ML estimates for known or invented materials (not first-principles results).

Ba5RuAu2 [No. 55] / ML-r2SCAN / interband contribution to ε_2 at 0.75 eV: 30.7
Mg3Ti9Al2ZnAg [No. 10] / ML-r2SCAN / interband contribution to ε_2 at 0.75 eV: 45.1